Surrogate-model predictions

| formula | method | remark | work of separation [J/m²] |
|---|---|---|---|
| CuAlSe2(110) [I-42d] deposited on TlCl(110) [Pm-3m] | ML-predicted r²SCAN+rVV10 | - | 0.55 |
| YH2(111) [Fm-3m] deposited on MgSe(100) [Fm-3m] | ML-predicted r²SCAN+rVV10 | this method failed a lab check: work of separation | 0.8 |
| Pm-3m PrHg(110) on P4/mmm MnPt(110) | ML-predicted r²SCAN+rVV10 | - | 2.61 |
| interface between TiN(001) and anti-rutile-structured Ti2N(111) | ML-predicted r²SCAN+rVV10 | this method has passed no lab check, and failed one on pairs that react | 2.48 |
| P6/mmm NbB2(0001) on Pmmn Cu3Al(021) | ML-predicted r²SCAN+rVV10 | - | 4.03 |
| Sr(111) on Nb2C(01−12) (anti-CdI2 structure) | ML-predicted r²SCAN+rVV10 | this method has passed no lab check, and failed one on pairs that react | 1.79 |
| RhTe(10-11) [P6_3/mmc] deposited on TiB2(10-12) [P6/mmm] | ML-predicted r²SCAN+rVV10 | - | 3.24 |
| Sn(100) on SrO(001) (rock salt structure) | ML-predicted r²SCAN+rVV10 | this method failed a lab check: a work of adhesion's change between two substrates | 0.67 |